Estimated by a model fitted to DFT

cubic Y2O3 (Ia-3), vacancy of Y next to interstitial Mn by ML-DFT-HSE06 -> association energy (energy cost of separating the pair) for Fermi level in the middle of the gap 3.51 eV
InGaZnO4 (P2/m), As_Zn-W_In pair, alloy in an ordered configuration by ML-DFT-HSE06 (remark: shallow levels aren't counted) -> (6+/4+) CTL above the VBM 1.07 eV
h-BN, Hf_B-Y_B pair by ML-predicted DFT-HSE06 (remark: shallow levels aren't counted) -> (2+/1+) CTL above the VBM 0.43 eV
B4 ZnO, Si_Zn-N_i pair by surrogate DFT-HSE06 -> association energy (energy cost of separating the pair) for neutral defects 2.5 eV
zinc-blende GaAs, Nb–vacancy pair moving on the Ga sublattice, singly negative by ML-predicted DFT-r2SCAN -> migration barrier 2.08 eV
alpha-Al2O3, Be_Al-Ge_Al pair by estimated DFT-HSE06 (remark: shallow levels aren't counted) -> (2+/1+) CTL above the VBM 0.46 eV
4H-SiC (P63mc), Ge on Si's site next to interstitial Cr by ML-predicted DFT-HSE06 -> association energy (energy cost of separating the pair) for Ge_Si× + Cr_i•• ⇌ (Ge_Si-Cr_i)•• -0.03 eV
C (Fd-3m), Fe_i-H_i pair by estimated DFT-HSE06 -> association energy (energy cost of separating the pair) for neutral defects 2.69 eV
low quartz (SiO2), Cu_i-H_i pair by surrogate DFT-HSE06 -> association energy (energy cost of separating the pair) for Cu_i• + H_i′ ⇌ (Cu_i-H_i)× 2.32 eV
monoclinic ZrO2, W_Zr-Zn_Zr pair by ML-DFT-HSE06 -> association energy (energy cost of separating the pair) for W_Zr× + Zn_Zr′′ ⇌ (W_Zr-Zn_Zr)′′ 0.18 eV
α-GaN, Ge_Ga-Sb_Ga pair by surrogate DFT-HSE06 -> association energy (energy cost of separating the pair) for Ge_Ga• + Sb_Ga•• + 2 e⁻ ⇌ (Ge_Ga-Sb_Ga)• -0.43 eV
wurtzite BeO (P63mc), C_O-N_i pair by ML-predicted DFT-HSE06 -> association energy (energy cost of separating the pair) for C_O× + N_i′ ⇌ (C_O-N_i)′ 2.99 eV